Wherever a method is named below, the value is a machine-learned estimate of what it would give, not a calculation or measurement. Some random noise has been added.

The table lists the ML-estimated r²SCAN+rVV10 work of separation (relaxed, with the impurity staying on whichever surface gives the lower energy) for Au(001) deposited over 0.80 ML of H on baddeleyite-structured HfO$_{2}$(-111) (remark: this method failed a lab check: a work of adhesion's change between two substrates) as about 0.8 J/m^2.
In ML-estimated r2SCAN, the work of separation after relaxation associated with a layer of Os(0001) on a substrate of B-ended NbB$_{2}$(0001) with 3/4 ML of H sandwiched between them (remark: not checked against measurements) is 1.0 J/m^2.
We consider Sn(100) on W-ended W$_{2}$B(001) with H at an areal density of 7.0 nm^-2 trapped beneath the film (remark: not checked against measurements), for which the ML-estimated r2SCAN work of separation (relaxed, with the impurity staying on whichever surface gives the lower energy) is 1.48 J/m^2.
Question: For a layer of Al$_{3}$Sc(111) on a substrate of AlF$_{3}$(01-12) with Si impurities at 7.6e14 cm⁻² sandwiched between them (remark: this method failed a lab check: a work of adhesion's change between two substrates), what is the work of adhesion (energy per area to part the interface into relaxed surfaces, leaving the impurity where the energy is lower) in ML-estimated r²SCAN+rVV10? Answer: 0.73 J/m^2.
The predicted relaxed work of separation (impurity left on the energetically preferred surface) for the CuZn(110)/Sr$_{2}$TiO$_{4}$(001) interface with 4.4 S atoms per square nanometre (remark: this method failed a lab check: a work of adhesion's change between two substrates), using ML-estimated r²SCAN+rVV10, is 0.7 J/m^2.
Question: For Au(111) on WB(112) with an amount of S equivalent to 0.56 ML where the two meet (remark: this method has passed no lab check, and failed one on pairs that react), what is the interfacial work of separation (both surfaces relaxed, impurity retained by the one that binds it more strongly) in ML-estimated r²SCAN+rVV10? Answer: 0.59 J/m^2.
In this work, the relaxed adhesion energy (work per area to split the interface, minimized over which surface keeps the impurity) for In(101) on LaGaO$_{3}$(120) with F at a dose of 3.4e14 cm^-2 trapped beneath the film (remark: this method failed a lab check: a work of adhesion's change between two substrates) at the ML-estimated r²SCAN+rVV10 level is 1.30 J/m^2.
The table lists the ML-estimated r2SCAN relaxed adhesion energy (work per area to split the interface, minimized over which surface keeps the impurity) for Sn(100)/Ni$_{2}$Si(210) with B at an areal density of 9.7 nm^-2 between film and substrate (remark: not checked against measurements) as 1.2 J/m^2.
Modelling the interface between In(101) and 4H-structured SiC(11-20) containing 5.6e14 H atoms per square centimetre (remark: not checked against measurements) with ML-estimated r2SCAN, one finds that the relaxed work of separation is 1.05 J/m^2.
Property: interfacial work of separation; system: the Rh(111)/La$_{2}$SiO$_{5}$(100) stack with 9.5 atoms/nm² of B between the layers (remark: this method failed a lab check: a work of adhesion's change between two substrates); ML-estimated r²SCAN+rVV10 value: 2.06 J/m^2.
